Estimates, from a fitted model

ML-estimated average atomic volume [Å³]
Li2NClO3: 13.35
LiY(Te2O5)2: 15.40
ZrFe1.64Co0.36: 14.76
Eu2MnH6: 11.46
Ba8Ti3Si4Sn3O28: 14.81
Rb2BeC4O8: 13.96
CdH8N2O6F: 9.47
FeC2O2Br8H4: 21.9
H4PbC5S5N2 [P21/c]: 15.63
PH6S0.95O0.05N3: 10.57
CuEuS2O8: 12.53
Ce3SbI3: 36.6
Nd4O3N2: 16.49
CdZr5N10H4: 11.00
SrCr2(SO3)4: 13.60
Ba13Tm8Zn4Pt4O37: 14.67